a film of Sr$_2$Ta$_2$O$_7$(010) on ZnTiO$_3$(10$\bar{1}$4) was studied in ML-r2SCAN+rVV10, where its interface dipole (ID) equals -1.0 eV.